Machine-learning estimates for real and hypothetical materials (not simulated directly):

IrYZr2 (space group P4mm, no. 99) was studied in ML-DFT (r2SCAN), where its wavelength at the reflectance minimum equals 442 nm. AgScTe2 (space group P-421m, no. 113) (at 300 kelvin) was studied in ML-r2SCAN+rVV10, where its median heat-carrier speed equals 1.8 km s⁻¹. Within ML-r2SCAN+rVV10 shifted to the HSE06 gap, Br5Cs3Mg (space group I4/mcm, no. 140) is found to have a direct absorption onset at α = 10 μm⁻¹ of 6.3 eV. K2O3Zn2 (space group Cc, no. 9) was studied in ML-hybrid DFT (HSE06), where its atomic volume equals 15 A^3/atom. Within ML-hybrid DFT (HSE06), Sr3Sn2O7 (space group Cmc21) is found to have a D_calc of 5.9 g/cc. Within ML-r2SCAN+rVV10 shifted to the HSE06 gap, CdMgTe2 (space group Pmn21, no. 31) is found to have a maximum theoretical PV efficiency for a 0.5-micrometer-thick absorber (direct absorption only) of 14 %. GeN2Na5P (space group P-1, no. 2) was studied in ML-r2SCAN + SOC, where its r2SCAN band gap with spin-orbit coupling equals 1.3 eV. Al14Cu2Hf3N2Pt14Zn21 (space group C2/m, no. 12) was studied in ML-DFT (r2SCAN), where its interband part of Im ε(ω) at a photon energy of 1.25 eV equals 31.